bilayer Td-MoO2 by ML-r2SCAN+rVV10 (remark: this method failed a lab check) => interfacial work of separation 0.452 J/m²
amorphous B55Si45 oxynitride with 14% N by ML-r²SCAN (remark: a learned potential made the glass) => static dielectric constant 3.90
amorphous Se0.68Si0.28Ge0.04 by ML-r²SCAN (remark: a learned potential made the glass) => static dielectric constant 5.97
Y2GaAl5 (I4/mmm), (001) surface by ML-r²SCAN => surface energy σ 1.18 J/m²
V2H on AlGaAs2(110) by ML-r2SCAN with HSE06 band edges (remark: this method failed a lab check) => E_c − E_F at the interface 0.70 eV
HgCd5S6 (P31m), (2-1-13) surface by ML-r2SCAN+rVV10 => surface energy σ 0.56 J/m²
Cs2RbCr3F12 (R-3m) by ML-HSE => estimated electronic band gap 4.84 eV
AgCdIn2 (P4/mmm) by ML-r²SCAN => ΔE_f 0.04 eV/atom
Ba3IrO7 (P4/mbm) by ML-r²SCAN => plasma frequency ω_p 0.75 eV
HfC(110)–Cu(111) interface by ML-r2SCAN+rVV10 (remark: this method failed a lab check) => ideal work of separation (W_sep) 3.67 J/m²
amorphous SiO2/HfO2 with an oxide layer of 50% Tc and 50% Ti by ML-r²SCAN (remark: a learned potential made the glass; this method failed a lab check; the HfO2 is largely crystalline) => ΔV_th -0.215 V
film of YSi(010) on TlAgTe(001) by ML-r2SCAN+rVV10 (remark: this method failed a lab check) => separation work 1.41 J/m²
NiCu4Zn (C2) by ML-r²SCAN => plasma frequency ω_p 6.25 eV
Ba3Ir/ZrO2 interface, with 2 O/nm² at the interface by ML-r²SCAN (remark: a learned potential made the glass) => unrelaxed work of adhesion 2.81 J/m²
OsZnSi (Fdd2) by ML-r²SCAN => ion-clamped dielectric constant (r²SCAN) 20.9
crystalline Au3Mo/Al2O3 interface by ML-r²SCAN (remark: a learned potential made the glass; this method failed a lab check) => gate electrode EWF 4.89 eV
BiGeLa2 (Pnma) by ML-r2SCAN+rVV10 => ΔE_f -1.05 eV/atom
Sc2Si9B36C (Cm), neutral scandium vacancy, Sc-rich by ML-r²SCAN => energy of formation 4.48 eV
Te6Se5O4 (I41/acd) by ML-r2SCAN+D4 => shear modulus G 14.3 GPa
crystalline Hf3RuN4 on amorphous Al2O3 by ML-r²SCAN (remark: a learned potential made the glass; this method failed a lab check) => gate electrode EWF 4.92 eV
Cd(0001) on Ti-ended Ti2GaC(0001) (211 MAX structure) by ML-r2SCAN+rVV10 (remark: this method failed a lab check) => ideal work of separation (W_sep) 2.96 J/m²
MoSi2(101) deposited on LaScO3(100) by ML-r2SCAN+rVV10 with HSE06 band edges (remark: this method failed a lab check) => E_c − E_F at the interface 1.89 eV
In0.75Ga0.25As0.5P0.5/In0.8125Ga0.1875As interface, pseudomorphic on GaAs0.375Sb0.625(001) by ML-HSE06 + spin-orbit coupling (remark: this method failed a lab check) => CBO (In0.8125Ga0.1875As − In0.75Ga0.25As0.5P0.5) -0.26 eV
Ca4H6O (P42/nmc) by ML-r²SCAN => electronic contribution to the dielectric constant 3.62
Hf13O24 (P42/m), (100) surface plane by ML-r²SCAN => surface energy σ 1.45 J/m²
amorphous In0.72Hf0.2W0.08O1.72 by ML-r2SCAN+rVV10 (remark: a learned potential made the glass) => mass density 7.47 g/cm³
amorphous lanthanum aluminum tantalum oxide (Al/(La+Al+Ta) = 0.38, Ta/(La+Al+Ta) = 0.06) by ML-r2SCAN+rVV10 (remark: a learned potential made the glass) => formation energy -3.54 eV/atom
beta-alumina-type KFe11O17 by ML-r2SCAN+U (remark: without LO-TO splitting) => highest optical phonon frequency at Γ 760 cm^-1
In2SnS4 (Fd-3m), at 300 K by ML-r²SCAN => κ_lat without phonon-isotope scattering 1.66 W m-1 K-1
TlAlGeS3 (P21/m), substitutional cerium on the germanium site by ML-r2SCAN with HSE06 band edges (remark: further charges may be stable) => (+/0) defect level above the top of the valence band 0.76 eV
K2Sr2Te3 (Cmmm) by ML-r2SCAN+D4 => ΔE_f -1.59 eV/atom
MoCr2Ge (P42/mmc) by ML-r²SCAN => estimated electronic band gap 0.00 eV